Machine-learning estimates, not calculations

formula	theory	remark	ideal work of separation (W<sub>sep</sub>) [J m⁻²]
cubic ScPtSb(110) grown on cubic ScAuSn(110)	ML-predicted r2SCAN+rVV10	-	3.25
hexagonal YCo<sub>5</sub>(10-10) grown on tetragonal MoO<sub>2</sub>(001)	ML-predicted r2SCAN+rVV10	-	2.67
F-43m CdS(110) on Fm-3m Mg2Sn(111)	ML-predicted r2SCAN+rVV10	-	0.84
cubic LaPt<sub>2</sub>(110) grown on orthorhombic Sr<sub>2</sub>Ta<sub>2</sub>O<sub>7</sub>(010)	ML-predicted r2SCAN+rVV10	this method failed a lab check: work of separation	1.38